FeW2O4 in No. 15
functional: ML-r²SCAN+U
largest spin magnetic moment in an atom-centered sphere: 3.44 μ_B